Machine-learning estimates, not calculations

Fe2P-type Pd₂Si (0001) deposited on cubic LaPt₂ (111) | ML-r2SCAN+rVV10 | separation work 2.9 J/m²
Cmc21 MoP2(111) on I4/mmm Bi2O2Se(101) | ML-r2SCAN+rVV10 (remark: this method failed a lab check: work of separation) | separation work 0.8 J/m²
wurtzite-kesterite Ag₂ZnSiS₄ (010) deposited on tetragonal SnO₂ (100) | ML-r2SCAN+rVV10 | separation work 0.5 J/m²
tetragonal NbAs (101) deposited on cubic BeS (111)A | ML-r2SCAN+rVV10 (remark: this method failed a lab check: work of separation) | separation work 1.8 J/m²